Machine-learning estimates, not calculations

crystal; method; work of separation [J m-2]
KO(010) (Cmce)/AgAlTe2(101) (I-42d) interface; ML-estimated r2SCAN+rVV10; 0.37
LaRh(111) (Cmcm)/ThRh3(110) (Pm-3m) interface; ML-estimated r2SCAN+rVV10; 3.29